Neural-network predictions for real and hypothetical materials (not simulated directly)

With ML-r²SCAN, we obtain for the interface between NbNi3 and 3C-SiC (110) an interfacial energy of 1.79 J/m2. With ML-r2SCAN with HSE06 band edges, we obtain for Se on N's site in ScAl7N8 in Cm (remark: further charges may be stable) a (1+/0) CTL above the VBM of 4.46 eV. Calculations on the Bi (0001)/MgTiO3 (10−14) interface with ML-r2SCAN+rVV10 with HSE06 band edges yield a barrier height ΦBn of 1.21 eV. Calculations on the interface between NbB and ZnO (000-1) with ML-r²SCAN yield an interfacial energy of -0.51 J/m2. With ML-r²SCAN, we obtain for the Co(K) alloy at 650 K a grain boundary segregation free energy of -1.87 eV. With ML-HSE, we obtain for PtBiZrF7 in Cmcm an estimated band gap of 2.51 eV. With ML-r²SCAN, we obtain for K2Na3AuO4 in Cmm2 (remark: without LO-TO splitting) a highest phonon wavenumber at q = 0 (without LO–TO splitting) of 563 cm-1. With ML-r2SCAN+rVV10 with HSE06 band edges, we obtain for the Ag (111)/B2O3 (01−11) interface a barrier height ΦBn of 2.96 eV. Calculations on Rb3AsTe2 in Pbam with ML-DD-RSH-CAM with spin-orbit coupling yield an estimated band gap of 2.31 eV. With ML-r2SCAN+rVV10, we obtain for a-Ge0.16Se0.58S0.26 (remark: a learned potential made the glass) a density of 3.64 g cm⁻³. With ML-GGA-PBEsol, we obtain for CaCoGa3 in Pnma a compression modulus of 80 GPa. Calculations on Hf2Ga on Ge(111) with ML-r2SCAN with HSE06 band edges (remark: this method failed a lab check) yield a barrier height ΦBn of 0.51 eV. With ML-HSE06 with spin–orbit coupling, we obtain for the AlAsP (P content 43.75%)/Ge heterojunction, strained to GaP (001) (remark: this method failed a lab check) a ΔEv (AlAs0.5625P0.4375 relative to Ge) of -1.54 eV. Calculations on the (001) face of TiTa2O6 in P-1 with ML-r²SCAN yield an electron work function of 3.67 eV. Calculations on the Hg0.5Zn0.0625Mg0.4375S0.4375Te0.5625/CdSeTe (Te content 25%) heterojunction, strained to GaSb (110) with ML-HSE06 with spin–orbit coupling (remark: this method failed a lab check) yield a ΔEc (CdSe0.75Te0.25 relative to Hg0.5Zn0.0625Mg0.4375S0.4375Te0.5625) of -0.03 eV. With ML-r2SCAN+rVV10, we obtain for the (121) face of orthorhombic antiperovskite Sr3SiO an E_surf of 0.84 J/m2.